Machine-learning estimates for materials that may not exist

We ran ML-HSE06 with spin–orbit coupling on GaSb/Hg0.25Mg0.75Se on InP(001) (remark: this method failed a lab check) and found that its conduction band discontinuity ΔEc (positive if higher in Hg₀.₂₅Mg₀.₇₅Se) is -0.53 eV.
When In0.125Al0.8125Ga0.0625N/Al0.875Ga0.125N on GaN(10−10) is calculated with ML-HSE06 with spin–orbit coupling (remark: this method failed a lab check), the conduction band discontinuity ΔEc (positive if higher in Al₀.₈₇₅Ga₀.₁₂₅N) is 0.50 eV.
When the Ga₀.₈₇₅In₀.₁₂₅Sb–In₀.₅₆₂₅Al₀.₁₂₅Ga₀.₃₁₂₅As₀.₂₅Sb₀.₇₅ heterointerface grown on InP(001) is calculated with ML-HSE06 with spin–orbit coupling (remark: this method failed a lab check), the conduction band discontinuity ΔEc (positive if higher in In₀.₅₆₂₅Al₀.₁₂₅Ga₀.₃₁₂₅As₀.₂₅Sb₀.₇₅) is -0.24 eV.
We ran ML-HSE06 with spin–orbit coupling on the Al₀.₅In₀.₅As–Al₀.₆₂₅Ga₀.₃₇₅As₀.₆₂₅Sb₀.₃₇₅ heterointerface grown on GaAs(110) (remark: this method failed a lab check) and found that its conduction band discontinuity ΔEc (positive if higher in Al₀.₆₂₅Ga₀.₃₇₅As₀.₆₂₅Sb₀.₃₇₅) is 0.13 eV.
We ran ML-HSE06 with spin–orbit coupling on the Ge₀.₀₆₂₅Si₀.₉₃₇₅–Ge heterointerface grown on Ge(110) (remark: this method failed a lab check) and found that its conduction band discontinuity ΔEc (positive if higher in Ge) is 0.43 eV.
We ran ML-HSE06 with spin–orbit coupling on the Al₀.₁₂₅Ga₀.₈₇₅P₀.₅Sb₀.₅–In₀.₃₇₅Al₀.₆₂₅As₀.₉₃₇₅P₀.₀₆₂₅ heterointerface grown on GaAs(001) (remark: this method failed a lab check) and found that its conduction band discontinuity ΔEc (positive if higher in In₀.₃₇₅Al₀.₆₂₅As₀.₉₃₇₅P₀.₀₆₂₅) is -0.11 eV.
When the In₀.₀₆₂₅Al₀.₁₈₇₅Ga₀.₇₅P–In₀.₁₂₅Al₀.₇₅Ga₀.₁₂₅As₀.₆₂₅P₀.₃₇₅ heterointerface grown on GaP(001) is calculated with ML-HSE06 with spin–orbit coupling (remark: this method failed a lab check), the conduction band discontinuity ΔEc (positive if higher in In₀.₁₂₅Al₀.₇₅Ga₀.₁₂₅As₀.₆₂₅P₀.₃₇₅) is -0.34 eV.
We ran ML-HSE06 with spin–orbit coupling on the In₀.₁₂₅Al₀.₆₂₅Ga₀.₂₅N–Ga₀.₂₅Al₀.₇₅N heterointerface grown on AlN(0001) (remark: this method failed a lab check) and found that its conduction band discontinuity ΔEc (positive if higher in Al₀.₇₅Ga₀.₂₅N) is 0.74 eV.